Surrogate-model predictions

With surrogate r²SCAN+rVV10, we obtain for the Rh(001)–B-ended CuAl2-type Mo2B(001) interface (remark: this method has passed no lab check, and failed one on pairs that react) an ideal work of separation of 5.4 J/m².
Calculations on AuSn(10-10) [P63/mmc] grown on HoTe(100) [Fm-3m] with surrogate r²SCAN+rVV10 yield an ideal work of separation of 1.28 J/m².
With surrogate r²SCAN+rVV10, we obtain for P63/mmc Pm(0001) on P63/mmc Hf(10-10) an ideal work of separation of 2.81 J/m².
Calculations on I4/mcm Co2B(101) on Pna21 MgSiN2(100) with surrogate r²SCAN+rVV10 (remark: this method failed a lab check: work of separation) yield an ideal work of separation of 2.46 J/m².
With surrogate r²SCAN+rVV10, we obtain for Nb6C5(11-1) [C2/m] grown on CrO2(101) [P42/mnm] an ideal work of separation of 3.45 J/m².
With surrogate r²SCAN+rVV10, we obtain for CdCN2(01-12) [R-3m] grown on Sr2ZnN2(001) [I4/mmm] an ideal work of separation of 0.67 J/m².
With surrogate r²SCAN+rVV10, we obtain for WSe2(0001) [P63/mmc] grown on LaOF(001) [P4/nmm] an ideal work of separation of 0.28 J/m².
With surrogate r²SCAN+rVV10, we obtain for Os(0001) [P63/mmc] grown on Pr2O2S(0001) [P-3m1] (remark: this method failed a lab check: work of separation) an ideal work of separation of 1.53 J/m².
With surrogate r²SCAN+rVV10, we obtain for AgInSe2(101) [I-42d] grown on HfPdSn(110) [F-43m] an ideal work of separation of 1.74 J/m².
Calculations on the Ta(110)–matlockite-type BiOCl(001) interface with surrogate r²SCAN+rVV10 (remark: this method failed a lab check: a work of adhesion's change between two substrates) yield an ideal work of separation of 0.72 J/m².
With surrogate r²SCAN+rVV10, we obtain for NbGe2(10-10) [P6222] grown on SrY2O4(001) [Pnma] (remark: this method failed a lab check: work of separation) an ideal work of separation of 1.54 J/m².
With surrogate r²SCAN+rVV10, we obtain for P63/mmc Mo2GaC(0001) on F-43m ZnS(100) (remark: this method failed a lab check: work of separation) an ideal work of separation of 2.8 J/m².
With surrogate r²SCAN+rVV10, we obtain for Pm-3m ThRh3(111) on Cmcm SrSn(010) an ideal work of separation of 1.97 J/m².
With surrogate r²SCAN+rVV10, we obtain for Ni3Si(100) [Pm-3m] grown on BaS3(001) [P-421m] (remark: this method failed a lab check: work of separation) an ideal work of separation of 3.5 J/m².
With surrogate r²SCAN+rVV10, we obtain for ZrN(100) [Fm-3m] grown on SrMg2As2(0001) [P-3m1] (remark: this method failed a lab check: work of separation) an ideal work of separation of 0.98 J/m².
Calculations on I4/mmm NbPd3(112) on P63/mmc La(0001) with surrogate r²SCAN+rVV10 yield an ideal work of separation of 3.03 J/m².
Calculations on SrMoO4(001) [I41/a] grown on CdCN2(01-12) [R-3m] with surrogate r²SCAN+rVV10 yield an ideal work of separation of 0.57 J/m².
With surrogate r²SCAN+rVV10, we obtain for I-42m Cu2ZnGeS4(110) on Fm-3m PbSe(100) an ideal work of separation of 0.39 J/m².
With surrogate r²SCAN+rVV10, we obtain for ZrSiSe(001) [P4/nmm] grown on HfSi2(001) [Cmcm] an ideal work of separation of 0.85 J/m².
With surrogate r²SCAN+rVV10, we obtain for Zr2Ni(110) [I4/mcm] grown on ZrTe(10-10) [P-6m2] an ideal work of separation of 2.13 J/m².
Calculations on the Zn(0001)–Mo-ended cubic perovskite-type SrMoO3(001) interface with surrogate r²SCAN+rVV10 (remark: this method has passed no lab check, and failed one on pairs that react) yield an ideal work of separation of 1.25 J/m².
Calculations on HoTl(111) [Pm-3m] grown on BeO(10-10) [P63mc] with surrogate r²SCAN+rVV10 (remark: this method failed a lab check: work of separation) yield an ideal work of separation of 1.41 J/m².
Calculations on Hf2S(10-10) [P63/mmc] grown on MgO(100) [Fm-3m] with surrogate r²SCAN+rVV10 (remark: this method failed a lab check: work of separation) yield an ideal work of separation of 0.38 J/m².
Calculations on I4/mmm WSi2(001) on Fm-3m Co(110) with surrogate r²SCAN+rVV10 yield an ideal work of separation of 4.18 J/m².